Approximate values from a learned model for materials that may not exist:

Calculations on arsenene monolayer/TaSe2 with ML-r2SCAN+rVV10 with HSE06 band edges (remark: this method failed a lab check) yield an electron barrier of 1.68 eV.
With ML-r2SCAN+rVV10 with HSE06 band edges, we obtain for monolayer GeSe on TiSe2 (remark: this method failed a lab check) an electron barrier of 1.80 eV.